Compound	Symmetry	System	Functional	Remark	Result
amorphous SiO₂/HfO₂ interface with 3.6×10¹⁴ cations per cm² (50% In, 50% Y) added as an oxide layer	-	-	ML-r2SCAN meta-GGA	a learned potential made the glass; this method failed a lab check; the HfO2 is largely crystalline	threshold voltage shift ΔVth -0.26 V
amorphous Sn58Ga28Zr7In7 oxide	-	-	ML-r2SCAN meta-GGA	a learned potential made the glass	static dielectric constant 14
Ho on ZnO(0001)	-	-	ML-r2SCAN meta-GGA	-	specific interfacial energy -7.1 J/m²
magnesium fluoride	P4₂/mnm	S at the F position	ML-DD-RSH-CAM	further charges may be stable	ε(0/−) − Ev 8.5 eV
Ge3O4	P42/mbc	Cl on O's site	ML-r2SCAN with HSE06 band edges	further charges may be stable	ε(+/0) − Ev 2.3 eV
HfRh/Si(001) contact, with interfacial Hf	-	-	ML-r2SCAN meta-GGA	-	specific interfacial energy 0.1 J/m²
LiRb₂Si₄As₅Te₂	Cmc2₁	Te-site vacancy	ML-r2SCAN with HSE06 band edges	further charges may be stable	ε(0/−) − Ev 1.4 eV
Pt₃La₂CGe₄	P4̄m2	Pt–C antisite pair, charge: 0	ML-r2SCAN meta-GGA	-	formation energy of a close antisite pair -0.1 eV
amorphous Si48La30Sc22 oxynitride with 31% N	-	-	an ML model of a learned potential	-	density (d) 4.3 g/cc
ordered Ga₀.₂₅Al₀.₇₅P	P4̄3m	Si at the P position	ML-r2SCAN with HSE06 band edges	further charges may be stable	ε(0/−) − Ev 0.6 eV
CoV₁₅C₈	Cm	C vacancy hopping, path: the easiest	ML-r2SCAN on a learned potential's paths	-	activation energy for migration 2.6 eV
P3̄m1 SrZn₂P₂(101̄1)/I4̄2d CuInSe₂(103) heterojunction	-	-	ML-r2SCAN+rVV10 with HSE06 band edges	-	valence band offset ΔEv (positive if lower in CuInSe₂) 0.4 eV
bismuth tantalate(100) surface	Pnna	from the bulk band edges	ML-HSE06 hybrid DFT	-	ionization potential (IP) 7.3 eV
P6₃mc CdSe(0001)A/R3̄m Sr₂NBr(101̄4) heterojunction	-	-	ML-r2SCAN+rVV10 with HSE06 band edges	-	valence band offset ΔEv (positive if lower in Sr₂NBr) -0.5 eV
AlCdGeAs₃	I4̄2d	for T = 300 K	ML-r2SCAN+rVV10	-	lattice thermal conductivity κ_pure of isotopically pure material 11 W/m-K
C₁₀H₁₄CuIN₂	C2/m	-	ML-r2SCAN+rVV10	-	estimated band gap 2.0 eV
P3̄m1 MgI₂(0001)/Pm3̄m NdZn(110) interface	-	-	ML-r2SCAN+rVV10	this method failed a lab check	work of separation 0.4 J/m²
Zr₂HfN₄	Fd3̄m	-	ML-r2SCAN meta-GGA	-	bulk elastic modulus 213 GPa
Pt2Ga3 on CdSe(0001)	-	-	ML-r2SCAN meta-GGA	-	specific interfacial energy 0.7 J/m²
monolayer PbI2 on Ir(100)	-	-	ML-r2SCAN+rVV10	-	work of adhesion W_adh for rigid separation 1.7 J/m²
Bi2(IrO3)3	P21/c	-	ML-HSE06 hybrid DFT	-	ΔHf -0.9 eV/atom
Pt₃In/AlGaN₂(0001) contact	-	-	ML-r2SCAN with HSE06 band edges	this method failed a lab check	n-type Schottky barrier height 2.1 eV
Fe₂CoNiBa₂F₁₄	C2/c	-	ML-r2SCAN+U	-	estimated band gap 2.3 eV
CuY₃Cs₂₃Sb₉P₂	P2₁	-	ML-r2SCAN meta-GGA	-	ε∞ (r2SCAN) 5.9